C8H18Cl2N6O4Pd (space group P-1) by ML-r2SCAN+rVV10 -> energy of formation including the spin-orbit interaction -0.40 eV/atom
Pb2ScAgTe2S3 (space group Pmmn) by ML-r2SCAN+rVV10 -> energy of formation including the spin-orbit interaction -0.75 eV/atom
MgCu6Rh (space group I4/mmm) by ML-DFT-r2SCAN -> energy of formation including the spin-orbit interaction -0.08 eV/atom
ThTi5N4 (space group R-3m) by ML-DFT-r2SCAN -> energy of formation including the spin-orbit interaction -1.52 eV/atom
Au4Cr3 (space group I4/mmm) by ML-DFT-r2SCAN -> energy of formation including the spin-orbit interaction -0.05 eV/atom
Mg6Nb6Pd5Au5 (space group P-6c2) by ML-DFT-r2SCAN -> energy of formation including the spin-orbit interaction -0.41 eV/atom
GaPt (space group Pm-3m) by ML-DFT-r2SCAN -> energy of formation including the spin-orbit interaction -0.43 eV/atom
MgNi3Mo2Pt6 (space group Pmmn) by ML-DFT-r2SCAN -> energy of formation including the spin-orbit interaction -0.33 eV/atom
La3PtAu3 (space group Imm2) by ML-DFT-r2SCAN -> energy of formation including the spin-orbit interaction -0.98 eV/atom
Hf2NbNi4Zn4 (space group Imm2) by ML-DFT-r2SCAN -> energy of formation including the spin-orbit interaction -0.31 eV/atom
La4Cu5SiAu3 (space group Imm2) by ML-r2SCAN+rVV10 -> energy of formation including the spin-orbit interaction -0.53 eV/atom
Na5CsI6 (space group C2/m) by ML-r2SCAN+rVV10 -> energy of formation including the spin-orbit interaction -1.50 eV/atom
Li2Bi2UPo6 (space group C2/m) by ML-r2SCAN+rVV10 -> energy of formation including the spin-orbit interaction -0.44 eV/atom
ordered Sr2Ti4Zn3Sn0.5Ge0.5 (space group P-6) by ML-DFT-r2SCAN -> energy of formation including the spin-orbit interaction -0.20 eV/atom
Y2RhO6 (space group P42/mnm) by ML-DFT-r2SCAN -> energy of formation including the spin-orbit interaction -2.39 eV/atom
CsIr3O6 (space group Cmcm) by ML-DFT-r2SCAN -> energy of formation including the spin-orbit interaction -0.98 eV/atom
PdCa3Te8 (space group P4/mmm) by ML-r2SCAN+rVV10 -> energy of formation including the spin-orbit interaction -0.94 eV/atom
Mg6PtSb2 (space group P-62m) by ML-DFT-r2SCAN -> energy of formation including the spin-orbit interaction -0.51 eV/atom
Y2CoAl (space group P4/mmm) by ML-DFT-r2SCAN -> energy of formation including the spin-orbit interaction -0.29 eV/atom
FeCoB3 (space group Cmcm) by ML-DFT-r2SCAN -> energy of formation including the spin-orbit interaction -0.15 eV/atom
Rb2Ir2RhTe4 (space group Fmmm) by ML-r2SCAN+rVV10 -> energy of formation including the spin-orbit interaction -0.44 eV/atom
Sr8RhAu2Al (space group P2/m) by ML-DFT-r2SCAN -> energy of formation including the spin-orbit interaction -0.34 eV/atom
Ge4Rh4Pd5 (space group I4/m) by ML-DFT-r2SCAN -> energy of formation including the spin-orbit interaction -0.40 eV/atom
KPtNpSe3 (space group Cmcm) by ML-r2SCAN+rVV10 -> energy of formation including the spin-orbit interaction -1.25 eV/atom